Rough figures, taken from calculations and perturbed at random

According to approximate HSE06, the Al_Si substitutional defect directly beside Si at a site normally held by C in 4H-SiC has a transition level above valence band (0/-1) of 1.22 eV.
According to approximate HSE06, substitutional S on the O site directly beside Cu at a site normally held by Zn in zincite (ZnO) (remark: Cu_Zn–S_O can rearrange into a lower defect; at or just beyond a band edge in HSE06) has a ε(0/-1) − E_V of 2.49 eV.